Estimated by a model fitted to DFT

[estimated HSE06 hybrid DFT] baddeleyite (zirconium oxide), Be–H complex (Be_Zr–H_i) (remark: shallow levels aren't counted): transition level below conduction band (-1/-3) = 0.54 eV
[ML-estimated HSE06 hybrid DFT] wurtzite BeO (P63mc), Ge on Be's site next to Hf on Be's site: binding energy (positive if they attract) (Fermi level at the conduction band's bottom) = 0.92 eV
[ML-HSE06 hybrid DFT] monoclinic HfO2 (P21/c), Br on O's site next to Ti on Hf's site: binding energy (positive if they attract) (between neutral defects) = 2.51 eV
[ML-HSE06 hybrid DFT] cubic diamond (carbon), O–F complex (O_C–F_i): binding energy (positive if they attract) (O_C(-1) + F_i(-1) → O_C–F_i(-2)) = 1.05 eV
[ML-estimated HSE06 hybrid DFT] alpha-quartz silicon(IV) oxide (P3221, No. 154), Te–Y complex (Te_O–Y_Si) (remark: shallow levels aren't counted): transition level below conduction band (+3/+2) = 6.85 eV
[estimated HSE06 hybrid DFT] wurtzite aluminium nitride (P63mc, No. 186), La–Y complex (La_Al–Y_Al): binding energy (positive if they attract) (Fermi level at mid-gap) = -0.04 eV
[ML-predicted HSE06 hybrid DFT] HfZrO4 (Pc), vacancy of Zr next to interstitial N, an ordered alloy: binding energy (positive if they attract) (Fermi level at mid-gap) = 2.45 eV
[ML-HSE06 hybrid DFT] 2H-molybdenum(IV) sulfide, As–Fe complex (As_S–Fe_i) (remark: shallow levels aren't counted): transition level above valence band (+1/0) = 0.92 eV
[ML-HSE06 hybrid DFT] 4H-SiC (P63mc), Be on Si's site next to vanadium (V, which isn't a vacancy) on Si's site: binding energy (positive if they attract) (Be_Si(-2) + vanadium_Si(-1) → Be_Si–vanadium_Si(-3)) = -0.84 eV
[ML-HSE06 hybrid DFT] GeO2 (P3121), H migration by the interstitial mechanism, α-quartz, charge -1: migration barrier = 0.68 eV
[ML-HSE06 hybrid DFT] diamond cubic elemental silicon, Ge–Cl complex (Ge_Si–Cl_i): binding energy (positive if they attract) (between neutral defects) = -0.05 eV
[ML-predicted HSE06 hybrid DFT] tetragonal strontium titanium oxide, Al–Ca complex (Al_Sr–Ca_Sr): binding energy (positive if they attract) (Fermi level at the host's own trapped hole's level) = -0.1 eV